## LiTiO(PO₄) (space group I-42d, tetragonal)
ML-DFT-r2SCAN results
effective mass of a hole (m*h): 3.07 m_e

## Cs₉Y₃Pb₇Br₁₄Cl₁₈ (space group Pmm2, orthorhombic)
ML-r2SCAN+rVV10 results
effective mass of a hole (m*h): 0.66 m_e

## Cs₅Rb₃Br₈ (space group R-3m, rhombohedral)
ML-r2SCAN+rVV10 results
effective mass of a hole (m*h): 3.4 m_e

## Y₃ScO₆ (space group R3, rhombohedral)
ML-DFT-r2SCAN results
effective mass of a hole (m*h): 3.7 m_e

## Na₆PtCl₂Br₆ (space group Cmm2, orthorhombic)
ML-r2SCAN+U+rVV10 results
effective mass of a hole (m*h): 5.3 m_e

## KTa(AsO₄)₂ (space group P-3, trigonal)
ML-DFT-r2SCAN results
effective mass of a hole (m*h): 5.7 m_e

## BiMnTeO6 (space group Cc)
ML-r2SCAN+U results
effective mass of a hole (m*h): 3.8 m_e

## Cu₂Sc₃Nb(TaO₄)₆ (space group P1, triclinic)
ML-r2SCAN+U results
effective mass of a hole (m*h): 9.7 m_e

## Rb2MnTe2 (space group P-1), carriers: both
ML-HSE06 with spin-orbit coupling where it matters, averaged at 300 K, over all directions results
HSE06 mean hole effective mass mh*: 5.7 m_e

## TlAgSnF₆ (space group P312, trigonal)
ML-DFT-r2SCAN results
effective mass of a hole (m*h): 13.1 m_e

## Gd12ScCuPt9O38 (space group Cm)
ML-DFT-r2SCAN results
effective mass of a hole (m*h): 5.1 m_e

## Rb₂KCeBr₆ (space group P2₁/c, monoclinic)
ML-r2SCAN+U+rVV10 results
effective mass of a hole (m*h): 44 m_e

## Rb4Ba4Bi4Te9S3 (space group P1)
ML-r2SCAN+rVV10 results
effective mass of a hole (m*h): 1.05 m_e

## Ga8B4Sb3As9O48 (space group P212121)
ML-DFT-r2SCAN results
effective mass of a hole (m*h): 19.2 m_e

## Na₂CdSiS₄ (space group I-4, tetragonal)
ML-r2SCAN+rVV10 results
effective mass of a hole (m*h): 1.61 m_e

## Li₂SrUSe₄ (space group P2/m, monoclinic)
ML-r2SCAN+rVV10 results
effective mass of a hole (m*h): 1.61 m_e